Surrogate-model predictions

| formula | method | remark | work of separation [J/m²] |
|---|---|---|---|
| tetragonal Ir3Si (101) grown on rhombohedral NiTiO3 (10-11) | ML-r2SCAN+rVV10 | this method failed a lab check: work of separation | 1.9 |